Pb(001)/GeO2(100) (rutile structure) | ML-r2SCAN+rVV10 with HSE06 band edges | electron barrier -0.32 eV
monoclinic Zr4Bi2PtAu2C4 in C2, no. 5 | ML-r2SCAN+rVV10 | bulk modulus 125 GPa
amorphous Si36Sb18S46 | an ML model of a learned potential | density 2.61 g/cm³
AgC5O3NH4Ru in C2 | ML-r2SCAN and r2SCAN+rVV10 | electronic permittivity 3.47
Cd12Ge3BSe20 in P1, neutral Se vacancy, Se-rich | ML-r2SCAN+rVV10 | formation energy 0.57 eV
Ag(111)/NbB(010) (CrB structure) | ML-r2SCAN+rVV10 (remark: this method failed a lab check) | work of separation 2.79 J/m²
tetragonal Cs2SnCl4 in I4/mmm, no. 139 | ML-r2SCAN and r2SCAN+rVV10 | static dielectric constant 20.7
orthorhombic Sr2CaCu3Se3F3 in Cmm2, no. 35 | ML-GW (G0W0@r2SCAN) | predicted band gap 2.28 eV
orthorhombic Li5TlO4 in Pmmn, no. 59, (011) slab | ML-r2SCAN | ionization energy 4.97 eV
CeMn2Si2C in P4/mmm, (111) surface | ML-r2SCAN | adsorption energy of F by r2SCAN -1.87 eV
Er5Si3 on top of ZnO(10-10) | ML-r2SCAN | interface energy -4.20 J/m²
YSc8MnAu5 in P1, (1-10) surface | ML-r2SCAN | work function 3.29 eV
a-SiB1.435C1.913 (2.629 g/cc) | ML-r2SCAN+rVV10 (remark: a learned potential made the glass) | Young's modulus 295 GPa
double perovskite Sr2NdBiO6 | ML-r2SCAN | formation energy -2.58 eV/atom
monoclinic Sc3RhO6 in C2/c, no. 15 | ML-r2SCAN+rVV10 | bulk modulus 186 GPa
Fm-3m ThN(111) on R-3m LaCuO2(01-12) | ML-r2SCAN+rVV10 (remark: this method failed a lab check) | work of separation 2.17 J/m²
amorphous B89Ca11 oxide | ML-r2SCAN with HSE06's shift (remark: a learned potential made the glass; this method failed a lab check) | predicted Tauc gap 7.44 eV
monoclinic ordered Ra3Sb1.5P0.5 in P21/c, no. 14 | ML-r2SCAN+rVV10 | bulk modulus 22.7 GPa
a-B-Si-Al-O (cation ratio B:Si:Al = 49:34:17) | ML-r2SCAN (remark: a learned potential made the glass) | static dielectric constant 3.98
tetragonal Y2Sc2Si2C in I4/mmm, no. 139 | ML-r2SCAN | predicted band gap 0.00 eV
Nb in the Pt matrix (T = 900 K) | ML-r2SCAN | free energy of segregation to grain boundaries -0.04 eV
triclinic Cu2As3Pt3O16 in P-1, no. 2 | ML-HSE06 | electronic permittivity 5.31
tetragonal Li3Zn4AsRhS10 in P-4, no. 81, (110) slab | ML-r2SCAN | ionization energy 5.55 eV
LaN(100)/Rh(110) junction | ML-r2SCAN+rVV10 (remark: this method failed a lab check) | work of separation 2.80 J/m²
monoclinic Tl2Hg3Te4 in C2/c, no. 15 | ML-r2SCAN | predicted band gap 1.07 eV
tetragonal barium calcium tungstate (Ba2CaWO6) in I4/m, no. 87, (110) slab | ML-r2SCAN | surface energy 1.09 J/m2
monoclinic CoCuTe4 in P2/m, no. 10 | ML-r2SCAN+rVV10 | predicted band gap 0.00 eV
junction between Zn0.5625Cd0.4375Se and In0.4375Al0.375Ga0.1875As on a (001) Zn0.0625Cd0.5625Mg0.375Se substrate | ML-HSE06 + SOC (remark: this method failed a lab check) | electron barrier from the first layer into the second 0.07 eV
monoclinic MgPdCr2O6 in C2/c, no. 15 | ML-HSE06 | predicted band gap 2.41 eV
Ba5Sb4(001) grown on TiO2(100) [P42/mnm], lattice match 2 | ML-r2SCAN+rVV10 with HSE06 band edges | valence offset (film less substrate) 3.06 eV
monoclinic HfSn6Hg3I6O6F4 in P21/c, no. 14 | ML-HSE06 | predicted band gap 2.24 eV
orthorhombic Ni2HCl3 in C222, no. 21 | ML-r2SCAN+U | formation energy -0.72 eV/atom